Estimates for ideal, clean interfaces

Crystal  Theory  Remark  Interfacial work of separation [J/m^2]
P63/mmc Zr2InN(0001) on Fm-3m PtIn2(110)  ML-predicted r2SCAN+rVV10  -  3.32
ZrW₂ (110) [Fd3̄m]/LaNi₂ (110) [Fd3̄m] interface  ML-predicted r2SCAN+rVV10  -  4.51
Al (100) [Fm3̄m]/CuAl (001) [C2/m] interface  ML-predicted r2SCAN+rVV10  -  3.1
Sn (100) [I4₁/amd]/LaCuOS (001) [P4/nmm] interface  ML-predicted r2SCAN+rVV10  this method failed a lab check: work of separation  1.34
Si₃N₄ (101̄0) [P6₃/m]/BaMg₂Bi₂ (101̄1) [P3̄m1] interface  ML-predicted r2SCAN+rVV10  -  1.61
BaNiO₃ (112̄0) [P6₃/mmc]/BaTiF₆ (112̄0) [R3̄m] interface  ML-predicted r2SCAN+rVV10  -  0.7
R-3m Pt3Te4(0001) on Pna21 MgGeN2(100)  ML-predicted r2SCAN+rVV10  this method failed a lab check: work of separation  0.71
KI (100) [Fm3̄m]/La₂O₂S (0001) [P3̄m1] interface  ML-predicted r2SCAN+rVV10  -  0.27
NdGaO₃ (100) [Pnma]/BaF₂ (110) [Fm3̄m] interface  ML-predicted r2SCAN+rVV10  -  0.91
P4/nmm InBi(102) on Pm-3m TbZn(100)  ML-predicted r2SCAN+rVV10  -  2.01
Ti₃O (0001) [P3̄1c]/TaB₂ (101̄1) [P6/mmm] interface  ML-predicted r2SCAN+rVV10  -  4.39
CdTe (110) [F4̄3m]/MgF₂ (110) [P4₂/mnm] interface  ML-predicted r2SCAN+rVV10  -  0.54
Fm-3m Au(100) on Fm-3m RbBr(110)  ML-predicted r2SCAN+rVV10  this method failed a lab check: work of separation  0.45
MgAu (111) [Pm3̄m]/LaCuO₃ (011̄2) [R3̄c] interface  ML-predicted r2SCAN+rVV10  -  4.6
W₅Si₃ (110) [I4/mcm]/Ti₃InN (110) [Pm3̄m] interface  ML-predicted r2SCAN+rVV10  -  4.31
P63/mmc Ti3Al(0001) on P63/mmc Pr(0001)  ML-predicted r2SCAN+rVV10  -  2.63